Compound	Symmetry	Case	Theory	Remark	Result
Cu12 Ga3 Ti6 Zn13	P4/mmm	-	ML-r2SCAN	-	cohesive energy 3.21 eV/atom
Hf2 O5 Sr1	C2/m	-	ML-r2SCAN	-	estimated least direct gap 4.24 eV
CaZnSi3O8	P-1	-	ML-r2SCAN	-	elastic constant (C33) 150 GPa
As5Si2Te	I4/mcm	-	ML-r2SCAN	-	mean sound speed 2.18 km/s
Cd2 Hg1 S2 Te1	Cmc2$_1$	-	ML-r2SCAN+rVV10	-	vibrational free energy (1000 K) -493 meV/atom
C$_{24}$H$_{24}$Cl$_2$SbN$_8$O$_{10}$	P-1	-	ML-r2SCAN+rVV10 shifted to the HSE06 gap	-	refractive index at 589 nm 1.89
Ga1 La2 Pd3 Si4	P-4m2	-	ML-r2SCAN	-	width of hyperbolic range 0.000 eV
ordered Ga$_{0.2}$In$_{0.8}$P	Imm2	nickel atom occupying a gallium lattice site	ML-r2SCAN with HSE06 band edges	further charges may be stable	transition level below conduction band (0/-1) 1.14 eV
Ga5 In2 Mg1	Pbam	-	ML-r2SCAN	-	absorption of a small sphere in water (700 to 1350 nm) 0.853 μm²/μm³
Al2 Bi2 La3 Nd1 O12	I4$_1$/acd	-	ML-HSE06	-	density 7.31 g/cm³
trigonal KRb₂Cs₃As₂	P3m1	-	ML-r2SCAN+rVV10	-	hole mass (along c) 2.69 m_e
Ni2 Sn2 Sr1	I4/mmm	-	ML-r2SCAN	-	cohesive energy with spin-orbit coupling 3.79 eV/atom
I1 O6 Ru1 Sr2	P-1	-	ML-r2SCAN	-	cohesive energy 4.62 eV/atom
Ag1 Ir1 Np1 O6	P-31c	-	ML-r2SCAN	-	isochoric specific heat at 298 K 0.286 J/(g K)
Ag1 F6 O2 S1 Sb1	P2$_1$/c	-	ML-HSE06	-	electronic polarisability 12.1 Å³ per formula unit
Pb2MnO4	P42/mbc	at 300 K	ML-r2SCAN	-	four phonon percent of heat carrying phonons scattering 10.2
Co1 Ga1 Mg1	Pnma	-	ML-r2SCAN	-	mean field temperature 684 K
Ge2 Pt1 Sc2	P4/mbm	-	ML-r2SCAN	-	states at Fermi level 0.411 per eV per atom
Ba4 Ge3 I1 Na1 S10	P6$_3$	-	ML-HSE06	-	estimated least direct gap 3.55 eV
BaMg3O4	Cmmm	-	ML-r2SCAN	-	gap slope with pressure 11 meV/GPa
scheelite-type SrZnF$_4$	-	-	ML-r2SCAN + spin-orbit coupling	-	r2SCAN gap with the coupling 6.01 eV
Ag1 Cd1 F6 Sb1	P4$_2$nm	-	ML-r2SCAN shifted to the HSE06 gap	-	birefringence at 589 nm 0.031
Hf2 N7 Sc6	P-3m1	-	ML-r2SCAN	-	width of hyperbolic range 0.000 eV
Fr3 H14 Mg1 Pr3	I4/mcm	-	ML-HSE06	-	refractive index 2.03
Ca1 Ge1 N1 Ni2	I4mm	-	ML-r2SCAN	-	wavelength (dip in reflectance) 497 nm
Ge2 La1 Pt1	I4/mmm	-	ML-r2SCAN	-	rms Fermi velocity 4.86 ×10⁵ m/s
Cr1 K1 P2 Se7	C2	-	ML-r2SCAN+rVV10	-	distance to the next valence band of its spin 0.040 eV
Ca4 N1 Ti1	Cmcm	-	ML-r2SCAN+rVV10	-	magnetic moment 0.001 μB/atom
Ge1 Mg1 N7 Sc4 Y1	Pm	-	ML-r2SCAN	-	total infrared intensity 20973 km/mol
ordered Rb$_{0.5}$Na$_{0.5}$VO$_3$	C2/c	-	ML-r2SCAN + spin-orbit coupling	-	valence spin splitting 0.00 meV
La2Pd2RuSe2O15	P21	-	ML-r2SCAN+rVV10	-	estimated least direct gap slope with log volume -0.23 eV
Ag1 As1 S6 Te1	I-4	at 300 kelvin	ML-r2SCAN	-	frequency below which heat is carried (50%) 23.0 cm-1